These calculated values have been blurred a little, so none is exact.

The approximate r2SCAN+rVV10 with HSE06 band edges prediction for the barrier height ΦBn of γ-Mg2GeO4(110) covered by CsCl-type HoRh(110) (remark: this method failed a lab check: a barrier's change between two metals on one substrate; 4f levels left out) is about 1.1 eV.
Question: For a bilayer with BN on top of MgBr2 (remark: this method failed a lab check: barrier for holes), what is the valence-band edge of MgBr2 above that of BN in approximate r2SCAN+rVV10 with HSE06 band edges? Answer: about -1.9 eV.
If approximate DFT-r2SCAN is used for diffusion of copper-site zirconium via copper vacancies in Cu (No. 225, fcc), the resulting activation energy for diffusion is about 1.88 eV.
Density functional theory with approximate HSE06 + spin-orbit coupling puts the segregation energy relative to the bulk for a-Ti0.33(Si,Ge)0.67/Si0.5Ge0.5 contact sample 2 with Se incorporated on Ge site 3 (layer 1, neighbouring atoms: 1 Ti, 2 Ge, 1 Si) at -1.7 eV.
Note on Ge on Y's site next to N on O's site in cubic Y2O3 (Ia-3): metastable (2+/+) thermodynamic transition level below the conduction band edge with approximate DFT-HSE06 is about 3.94 eV.
Approximate DFT-r2SCAN | a crystalline Mo3WN4/a-Al2O3 stack, interfacial oxygen 2 nm⁻² (remark: a learned potential made the glass) | rigid work of separation | about 2.7 J m⁻²
For a system consisting of diffusion of interstitial zinc in ZrSiO4 (No. 141, zircon-type, q=+2), the approximate DFT-r2SCAN energy barrier for migration along [0 0 1] is 0.1 eV.
The upper bound to the energy barrier for migration in three dimensions that approximate DFT-r2SCAN assigns to diffusion of interstitial lanthanum in HfO2 (No. 14, monoclinic, q=+3) (remark: In r2SCAN a form with the displaced host atom further from the guest, or the host further rearranged, lies up to 0.1 eV below the lowest compact form) is about 2.89 eV.
For Al on Zr's site next to La on Hf's site in HfZrO4 (Pc, an ordered alloy) (remark: the host may rearrange around Al_Zr–La_Hf(0)), approximate PBE0 gives the (0/2-) thermodynamic transition level above the valence band edge as about 1.89 eV.
If approximate r2SCAN+rVV10 is used for h-BN monolayer supported on W(100), the resulting unrelaxed W_sep is about 2.3 J m⁻².
Using approximate r2SCAN+rVV10 with HSE06 band edges, we find that the barrier height ΦBn for HfO2(011) (Pbca) covered by marcasite-type NiSb2(010) (remark: this method failed a lab check: a barrier's change between two metals on one substrate) is about 2.0 eV.
Result for Ti2Pd on ZnO(0001) (remark: this method failed its lab check), approximate r2SCAN with HSE06 band edges level, barrier height ΦBp: about 3.34 eV.
Note that the approximate DFT-r2SCAN E_mig for 3D diffusion for diffusion of interstitial indium in ZnSe (No. 216, zinc-blende, q=+1) is 0.24 eV.
The conduction-band edge of WS2 above that of SbI3 obtained with approximate r2SCAN+rVV10 with HSE06 band edges for a bilayer with WS2 on top of SbI3 is about 0.35 eV.
For a system consisting of cubic CeO2(111) covered by cubic La(111) (remark: this method failed a lab check: a barrier's change between two metals on one substrate), the approximate r2SCAN+rVV10 with HSE06 band edges barrier height ΦBp is 2.53 eV.
